Task: estimate the ML-r²SCAN+rVV10 result for TlFe2Au2S5 (#63) (at 300 K).
Answer: median phonon lifetime (heat-carrying modes) 3.22 ps

Q: What does ML-r²SCAN+U give for Ba2CoNbO6 (#225) (at 300 K)?
A: The median phonon lifetime (heat-carrying modes) is 12.9 ps.

Task: estimate the ML-r2SCAN result for magnesium difluoride (#60) (at 300 K).
Answer: median phonon lifetime (heat-carrying modes) 4.7 ps

Task: estimate the ML-r2SCAN result for Sr4Sc2TaNbO12 (#51) (at 300 K).
Answer: median phonon lifetime (heat-carrying modes) 2.82 ps

Q: What does ML-r²SCAN+rVV10 give for cesium tetrachlorocuprate(II) (#64) (at 300 K)?
A: The median phonon lifetime (heat-carrying modes) is 7.6 ps.

Task: estimate the ML-r²SCAN+U result for VCrSb2F11 (#156) (at 300 K).
Answer: median phonon lifetime (heat-carrying modes) 3.28 ps

Task: estimate the ML-r2SCAN result for Ca2TeO5 (#15) (at 300 K).
Answer: median phonon lifetime (heat-carrying modes) 7.2 ps

Q: What does ML-r2SCAN give for LaRhTe (#216) (at 300 K)?
A: The median phonon lifetime (heat-carrying modes) is 3.67 ps.

Q: What does ML-r2SCAN give for SrZn2CrN4 (#31) (at 300 K)?
A: The median phonon lifetime (heat-carrying modes) is 19.6 ps.

Task: estimate the ML-r²SCAN+rVV10 result for Ba2HgSbP (#11) (at 300 K).
Answer: median phonon lifetime (heat-carrying modes) 11.7 ps

Task: estimate the ML-r2SCAN result for Rb2NaAlF6 (#54) (at 300 K).
Answer: median phonon lifetime (heat-carrying modes) 5.5 ps

Q: What does ML-r2SCAN give for SrMgSF2 (#99) (at 300 K)?
A: The median phonon lifetime (heat-carrying modes) is 5.0 ps.

Q: What does ML-r²SCAN+rVV10 give for Sr5O4Se (#71) (at 300 K)?
A: The median phonon lifetime (heat-carrying modes) is 9.8 ps.

Task: estimate the ML-r2SCAN result for SrBiO2F (#11) (at 300 K).
Answer: median phonon lifetime (heat-carrying modes) 9.5 ps

Task: estimate the ML-r2SCAN result for BaLa2Sc2O7 (#136) (at 300 K).
Answer: median phonon lifetime (heat-carrying modes) 12.7 ps

Task: estimate the ML-r²SCAN+U result for Zn2BaO4 (P4122) (at 300 K).
Answer: median phonon lifetime (heat-carrying modes) 11.5 ps

Q: What does ML-r²SCAN+rVV10 give for germanium(IV) sulfide (#186) (at 300 K)?
A: The median phonon lifetime (heat-carrying modes) is 8.6 ps.

Q: What does ML-r2SCAN give for TiMn(VO4)2 (#11) (at 300 K)?
A: The median phonon lifetime (heat-carrying modes) is 5.2 ps.

Task: estimate the ML-r²SCAN+rVV10 result for P3H12C6NO8 (P-1) (at 300 K).
Answer: median phonon lifetime (heat-carrying modes) 3.82 ps

Task: estimate the ML-r2SCAN result for SrYSn2P3O14 (P-1) (at 300 K).
Answer: median phonon lifetime (heat-carrying modes) 4.3 ps

Q: What does ML-r2SCAN give for GeLi2S4 (#8) (at 300 K)?
A: The median phonon lifetime (heat-carrying modes) is 7.9 ps.

Task: estimate the ML-r²SCAN+rVV10 result for Sn2As3I (C2/c) (at 300 K).
Answer: median phonon lifetime (heat-carrying modes) 15.5 ps

Task: estimate the ML-r2SCAN result for Lu8Au2O13 (#164) (at 300 K).
Answer: median phonon lifetime (heat-carrying modes) 13.1 ps

Q: What does ML-r²SCAN+rVV10 give for Pb2AcPaSe6 (R3) (at 300 K)?
A: The median phonon lifetime (heat-carrying modes) is 14.4 ps.